Estimates for ideal, clean interfaces

formula  theory  remark  result
AuI(001) (P4<sub>2</sub>/ncm)/SnS<sub>2</sub>(0001) (P-3m1) stack  ML-r2SCAN+rVV10  -  work per unit area to separate the interface into two free surfaces 0.22 J m-2
LaMg<sub>3</sub>(100) (Fm-3m)/SiGe(110) (F-43m) stack  ML-r2SCAN+rVV10  this method failed a lab check: work of separation  work per unit area to separate the interface into two free surfaces 2.27 J m-2
ZnGa<sub>2</sub>Te<sub>4</sub>(100) (I-4)/ZnTe(100) (F-43m) stack  ML-r2SCAN+rVV10  -  work per unit area to separate the interface into two free surfaces 0.68 J m-2
ZnWO<sub>4</sub>(111) (P2/c)/CdTe(100) (F-43m) stack  ML-r2SCAN+rVV10  -  work per unit area to separate the interface into two free surfaces 0.31 J m-2
P4/mmm BaNb4O6(001) on F-43m AlAs(100)  ML-r2SCAN+rVV10  this method failed a lab check: work of separation  work per unit area to separate the interface into two free surfaces 1.64 J m-2
RuO<sub>2</sub>(101) (P4<sub>2</sub>/mnm)/Sr(10-10) (P6<sub>3</sub>/mmc) stack  ML-r2SCAN+rVV10  -  work per unit area to separate the interface into two free surfaces 3.09 J m-2
HfRu(110) (Pm-3m)/LaGa<sub>2</sub>(10-12) (P6/mmm) stack  ML-r2SCAN+rVV10  -  work per unit area to separate the interface into two free surfaces 2.57 J m-2
K(110) deposited on Fe2P-structured Pd<sub>2</sub>Si(0001)  ML-r2SCAN+rVV10  this method has passed no lab check, and failed one on pairs that react  reversible work per unit area to separate the interface into two free surfaces 1.26 J m-2
Fd-3m ScNi2(110) on P63/mmc Mg(0001)  ML-r2SCAN+rVV10  -  work per unit area to separate the interface into two free surfaces 2.64 J m-2
YSi<sub>2</sub>(10-11) (P6/mmm)/Al(111) (Fm-3m) stack  ML-r2SCAN+rVV10  -  work per unit area to separate the interface into two free surfaces 1.42 J m-2
ScPd<sub>3</sub>(110) (Pm-3m)/LaAlO<sub>3</sub>(10-14) (R-3c) stack  ML-r2SCAN+rVV10  this method failed a lab check: work of separation  work per unit area to separate the interface into two free surfaces 1.92 J m-2
ErMg(111) (Pm-3m)/Hf(0001) (P6<sub>3</sub>/mmc) stack  ML-r2SCAN+rVV10  -  work per unit area to separate the interface into two free surfaces 2.79 J m-2